To the reader: each result here is what a machine-learned model estimates the named functional would give, not a calculation or measurement. Some random noise has been added.

In the ML-r2SCAN description of a single Pd interstitial at the Si(111) face beneath a layer of Pt (remark: an idealized interface), the segregation energy is -2.72 eV.
Here the segregation energy (negative when the best interface site is more stable than a site inside the semiconductor) for one Na atom in an interstitial position at the boundary between Si(111) and a film of HfRh3 (remark: an idealized interface) is given by ML-r2SCAN as -1.9 eV.
The interfacial dopant segregation energy for the Sb-on-Si substitution where ZrOs meets Si(001) (remark: an idealized interface), according to ML-r2SCAN, is about -0.7 eV.
The entry for the Rh (fcc)/Ge(110) heterointerface hosting an interstitial Au atom (remark: an idealized interface) records the ML-r2SCAN dopant segregation energy (positive if the dopant prefers the semiconductor interior to every interface site) as about -2.6 eV.
For one N atom in an interstitial position at the plane of contact between Tm (hcp) and SiGe(110) (remark: an idealized interface), the ML-r2SCAN interface segregation energy (lowest-energy interface site minus semiconductor bulk site) is -2.9 eV.
